A fitted model's guesses for possibly hypothetical materials (not first-principles results).

formula  space group  functional  remark  result
orthorhombic BaLaLiSe₂S  Cmcm  ML-r2SCAN+rVV10  -  predicted band-gap deformation potential dE_g/d ln V 2.16 eV
orthorhombic La₉Co₃Cu₂Sn₂  Pmma  ML-DFT-r2SCAN  -  ratio of bulk to shear moduli (K/G) 2.35
orthorhombic RbAuPaTe₃  Cmcm  ML-r2SCAN+rVV10  -  formation energy with SOC -0.96 eV/atom
monoclinic YS₃  P2₁/c  ML-DFT-r2SCAN  -  energy separation between the two lowest conduction bands 0.24 eV
SrGeGaAl3  Pmma  ML-DFT-r2SCAN  -  Poisson's ratio σ 0.265
tetragonal Al₂₁In₇Ga₃SbAs₃₀  I4̄  ML-r2SCAN + SOC  -  valence-band spin-splitting constant 0.0797 eV Å
monoclinic Hf₆N₅(101̄) slab  C2/m  ML-DFT-r2SCAN  -  mean tensile surface stress (τ_11 + τ_22)/2 4.06 N/m
rhombohedral RbLiMgTiO₄  R3m  ML-DFT-r2SCAN  -  F_vib(50 K) 66.7 meV per atom
monoclinic gallium orthoniobate (GaNbO₄)  C2/m  ML-DFT-r2SCAN  -  calculated density 5.09 g/cc
Hf₀.₆₅Al₀.₁₈Sr₀.₁₇Ox glass  -  ML-r2SCAN+rVV10  a learned potential made the glass  average cation coordination number 6.09
queitite (Pb₄Zn₂Si₃O₁₁(SO₄))  -  ML-DFT-r2SCAN  -  calculated density 6.05 g/cc
Na3Sr3InGa2  P-62m  ML-DFT-r2SCAN  -  elastic constant C44 17.5 GPa